Estimates, from a fitted model

For each compound: ML-estimated melting point [K]; ML-estimated formation enthalpy [eV/atom]
Br6HgSr2 820 -1.8
BaBi2Cr2O7 1600 -2.1
Ge31H17 [P-4n2] 530 0.10
AuLi 1100 -0.48
Ho2Nb 1600 -0.01
H4NaNd 1000 -0.51
AsRhRuSi 1600 -0.57
V9W 2100 -0.03
IO 460 -0.22
Ga12OY2 850 -0.52
BaCl5Cs2I3 640 -1.7
Al3Sr7 920 -0.14
MnF4 (manganese tetrafluoride) 530 -2.3
IPSr2 [R-3m] 1700 -1.6
Bi2O4S 1000 -1.4
F2Ni4O2S 1400 -1.4
CsC2N3 (cesium dicyanamide) [Pnma] 540 -0.12
H4Na4Rh 720 -0.27
C2Cl [C2] 540 0.14
FeO6SbTi 1700 -2.2
Cl6Na2Re [Fm-3m] 720 -1.4
Ni0.24Fe0.76 1600 -0.01
CoBr3 (cobalt(III) bromide) 500 -0.59
K0.18Rb0.82Cl 940 -2.2